## magnesium scandium sulfide in R-3m, (0001) surface, from the bulk band edges
ML-HSE06 results
ionization energy: 7.39 eV

## Fe6Si2C in P-62m
ML-r²SCAN results
bulk resistivity at room temperature: 38.9 uOhm cm

## ScCuIrO4 (scandium copper iridium oxide) in P4/mmm
ML-r²SCAN results
incompressibility: 185 GPa

## Sc4NiGa2Ca in R-3m
ML-r²SCAN results
Drude plasma frequency: 2.62 eV

## Rb5NbO5 (rubidium niobium oxide) in Pbcm
ML-r²SCAN results
formation energy: -2.02 eV per atom

## Y3Pb3N5 in P63/mmc, (11-22) surface
ML-r²SCAN results
ionization energy: 3.80 eV

## single-layer ZrSe3 contacted by Cd(10-10)
ML-r²SCAN+rVV10 results
energy per unit area to separate the interface into unrelaxed slabs: 0.72 J m-2

## Sr4La2Y3Sb2O16 in C2/c
ML-HSE06 results
estimated E_gap: 0.97 eV

## Ti2CAg in P4/mmm, (110) surface
an ML model of the study of adsorption in HSE06 (starting from r²SCAN's structures) results
E_ads(N) from HSE06: -2.73 eV

## Hg0.375Cd0.625S0.0625Se0.9375/CdS heterojunction, strained to CdS (001)
ML-HSE06 + SOC results
remark: this method failed a lab check
Ev(Hg0.375Cd0.625S0.0625Se0.9375) - Ev(CdS): 0.84 eV

## cubic SrTiO3(110) with a rhombohedral RbTbS2(10-11) overlayer, fit 3
ML-r²SCAN+rVV10 with HSE06 band edges results
remark: 4f levels left out
Ev(RbTbS2) - Ev(SrTiO3): 1.52 eV

## hexagonal Ti(0001) on a c-BN(111)B substrate, fit 3
ML-r²SCAN+rVV10 with HSE06 band edges results
remark: this method failed a lab check
Ec − EF at the interface: 3.15 eV

## Al2SeS6 in C2, (001) surface
ML-r²SCAN results
specific surface energy: 0.09 J m-2

## Ce-Mg-Ni-Ir compound Ce6Mg3Ni4Ir2 in P-3m1, (0001) surface
ML-RPBE results
RPBE adsorption energy of H: -0.51 eV

## 61.3Ta2O5-38.7HfO2 glass (mol%)
ML-r²SCAN results
remark: a learned potential made the glass
zero-frequency dielectric constant: 18.4

## Cu3AlP2 (copper aluminum phosphide) in Pmm2
ML-r²SCAN+rVV10 results
estimated E_gap: 0.00 eV

## BaPdGe (barium palladium germanide) in P213
ML-PBEsol results
bulk resistivity at room temperature: 47 uOhm cm

## La-Ti-Cu-Al compound LaTiCu2Al in I-4m2
ML-r²SCAN results
G: 31.3 GPa

## Ni4RhTaO8 (nickel rhodium tantalum oxide) in Immm
ML-r²SCAN+U results
remark: without LO-TO splitting
ω_max(Γ): 745 1/cm

## Ti31HfN32 (titanium hafnium nitride) in P21/c
ML-r²SCAN results
formation energy: -1.94 eV per atom

## SnMo5O8 in P21/c
ML-r²SCAN+U results
incompressibility: 135 GPa

## single-layer α-In2Se3 (octahedral In down) contacted by TiS2
ML-r²SCAN+rVV10 with HSE06 band edges results
remark: this method failed a lab check
Ec − EF at the interface: 0.47 eV

## glassy Mo47Ti41Ga12
ML-r²SCAN results
remark: a learned potential made the glass; the modulus is about 15% above a fully relaxed glass's
elastic modulus (E): 124 GPa

## ZrSnO3 in I4/m
ML-r²SCAN results
formation energy: -2.66 eV per atom